- SrGdCuSe3 in Cmcm, No. 63: ML-r2SCAN+rVV10 and PBEsol static dielectric constant 15.9
- PbHfO3/Sr0.5Ca0.5HfO3 heterojunction on a (001) BiAl0.25Sc0.75O3 substrate: an ML model of a dielectric-dependent hybrid+SOC (remark: this method failed a lab check) hole barrier from the first layer into the second 1.29 eV
- KCuHfSe3 in Cmcm, No. 63: ML-r2SCAN meta-GGA static dielectric constant 40.3
- TiCr2Si4 in I4/mmm, No. 139: ML-r2SCAN meta-GGA plasma frequency 2.25 eV
- interface between MoFe and amorphous SiO2: ML-r2SCAN meta-GGA (remark: a learned potential made the glass; this method failed a lab check) effective work function 4.11 eV
- amorphous SiAlMgTaOx (Si:Al:Mg:Ta = 57:25:14:4): ML-r2SCAN meta-GGA (remark: a learned potential made the glass) formation energy -2.96 eV/atom
- Ca2Pd2ZnHf in Im-3m: ML-r2SCAN meta-GGA formation energy -0.48 eV per atom
- YMnInSe3 in Cmcm, No. 63: ML-HSE06 hybrid DFT predicted band gap 2.09 eV